Surrogate-model predictions

Calculations on the C_O-K_i complex in ceria (CeO2) with ML-estimated HSE06 yield a binding energy of the pair in charge state +7 of -0.49 eV. With ML-estimated HSE06, we obtain for substitutional Sc on the Al site directly beside one F atom in place of a host O atom in alpha-Al2O3 a binding energy at E_F = the conduction band's bottom of 2.08 eV. Calculations on Br migration by the vacancy mechanism in Ge in Fd-3m (diamond-cubic, on Ge's site, paired with a vacancy of Ge, charge +2) with ML-predicted HSE06 yield an energy barrier for diffusion (excluding formation) of 1.57 eV. With ML-predicted HSE06, we obtain for one Cl atom in an interstitial position immediately neighbouring Be at a site normally held by Ga in GaSb-I (remark: shallow levels aren't counted) a -1/-2 thermodynamic level (from VBM) of 0.67 eV. With estimated HSE06, we obtain for the Li_i-O_i complex in diamond a binding energy (positive if they attract) (between neutral defects) of 2.19 eV. Calculations on Sc migration by the interstitial mechanism in BeO in P63mc (wurtzite, charge +3) with ML-predicted r2SCAN yield a rate-limiting migration barrier of 2.09 eV. With ML-predicted r2SCAN, we obtain for Cd-site Y with an adjacent Cd vacancy with charge -1 in CdTe in F-43m (zinc-blende) a diffusion barrier of 1.28 eV. Calculations on interstitially diffusing Ge in charge state +4 in InP in F-43m (zinc-blende) with ML-estimated r2SCAN yield a rate-limiting migration barrier of 1.96 eV. Calculations on La on Y's site next to interstitial Be in cubic Y2O3 with ML-estimated HSE06 (remark: shallow levels aren't counted) yield a 0/-1 thermodynamic level (from VBM) of 5.48 eV. With estimated HSE06, we obtain for a complex of phosphorus on the hafnium site and silicon at a hafnium site in Hf0.5Zr0.5O2 in hafnia's polar orthorhombic form, with Hf and Zr in alternate (001) planes (remark: shallow levels aren't counted) a depth of the +2/+1 level below the CBM of 4.74 eV. Calculations on a complex of an extra, interstitial Li atom and an extra, interstitial N atom in quartz-type GeO2 with ML-estimated HSE06 yield a binding energy associated with Li_i(+1) + N_i(-2) → Li_i–N_i(-1) of 2.63 eV. Calculations on a complex of a Se_Si substitution and interstitial sodium in SiGe, ordered as zinc blende (the real alloy is random) with estimated HSE06 yield a charge-neutral pair binding energy of 0.46 eV.